Surrogate-model predictions

compound	space group	case	method	remark	result
monoclinic HfO2	-	interstitial lithium atom paired with niobium at the hafnium position (Li_i–Nb_Hf)	ML-estimated DFT-HSE06	shallow levels aren't counted	donor ionization energy (0/+1) 1.54 eV
ZB GaAs	-	titanium at the gallium position paired with fluorine at the arsenic position (Ti_Ga–F_As)	surrogate DFT-HSE06	shallow levels aren't counted	(+1/+2) thermodynamic transition level below the conduction band edge 0.89 eV
4H-SiC	P63mc	scandium at the silicon position paired with arsenic at the carbon position (Sc_Si–As_C)	estimated DFT-HSE06	shallow levels aren't counted	donor ionization energy (0/+1) 2.78 eV
2H-MoS2	P63/mmc	As on Mo's site next to Si on Mo's site	estimated DFT-HSE06	shallow levels aren't counted	(−1/0) thermodynamic transition level below the conduction band edge 1.19 eV
bixbyite In2O3	Ia-3	S on O's site next to interstitial K	ML-DFT-HSE06	shallow levels aren't counted	(+3/+5) thermodynamic transition level below the conduction band edge 2.1 eV
rhombohedral LaAlO3	R-3c	interstitial fluorine atom paired with arsenic at the lanthanum position (F_i–As_La)	ML-DFT-HSE06	shallow levels aren't counted	(−3/−1) thermodynamic transition level below the conduction band edge 1.3 eV
diamond cubic Si	Fd-3m	interstitial beryllium atom paired with substitutional oxygen (Be_i–O_Si)	ML-predicted DFT-HSE06	shallow levels aren't counted	(−1/0) thermodynamic transition level below the conduction band edge 0.03 eV
rutile TiO2	P42/mnm	F on O's site next to W on Ti's site	ML-DFT-HSE06	shallow levels aren't counted	donor ionization energy (0/+1) 0.26 eV
theta-Al2O3	C2/m	interstitial cobalt atom paired with fluorine at the oxygen position (Co_i–F_O)	ML-DFT-HSE06	shallow levels aren't counted	(−2/−1) thermodynamic transition level below the conduction band edge 0.06 eV
tetragonal SrTiO3	I4/mcm	Cu on Ti's site next to Ga on Ti's site	ML-predicted DFT-HSE06	shallow levels aren't counted	donor ionization energy (0/+1) 2.97 eV
wurtzite GaN	P63mc	gallium-site vacancy paired with lithium at the gallium position (V_Ga–Li_Ga)	surrogate DFT-HSE06	shallow levels aren't counted	(−1/0) thermodynamic transition level below the conduction band edge 1.93 eV
α-quartz SiO2	-	interstitial nitrogen atom paired with tin at the silicon position (N_i–Sn_Si)	ML-DFT-HSE06	shallow levels aren't counted	(−1/0) thermodynamic transition level below the conduction band edge 4.14 eV
zinc-blende InP	F-43m	silicon at the phosphorus position paired with manganese at the indium position (Si_P–Mn_In)	surrogate DFT-HSE06	shallow levels aren't counted	donor ionization energy (0/+1) 1.34 eV
α-Ge	-	interstitial sodium atom paired with substitutional sulfur (Na_i–S_Ge)	ML-predicted DFT-HSE06	shallow levels aren't counted	(−1/+1) thermodynamic transition level below the conduction band edge 0.03 eV
wurtzite AlN	P63mc	phosphorus at the aluminum position paired with barium at the aluminum position (P_Al–Ba_Al)	estimated DFT-HSE06	shallow levels aren't counted	(+1/+2) thermodynamic transition level below the conduction band edge 4.87 eV
HfSiO4	I41/amd	Al on Hf's site next to Be on Si's site	estimated DFT-HSE06	shallow levels aren't counted	(−1/0) thermodynamic transition level below the conduction band edge 6.04 eV